Compound & Functional & Remark & Energy of formation from the elements [eV/atom] \\
\hline
glassy Sb$_{50}$Te$_{31}$S$_{19}$ & ML-r2SCAN+rVV10 & a learned potential made the glass & -0.02 \\